Surrogate-model predictions for possibly hypothetical materials

With ML-DFT-r2SCAN, we obtain for CaPt<sub>4</sub>Pd<sub>5</sub> (P4/mmm) an imaginary part of the dielectric constant due to interband transitions at 1 eV of 48.2.

Calculations on La<sub>2</sub>Hf<sub>2</sub>Co<sub>3</sub>Ru<sub>3</sub>Au<sub>2</sub> (Pm) with ML-DFT-r2SCAN yield an imaginary part of the dielectric constant due to interband transitions at 1 eV of 40.2.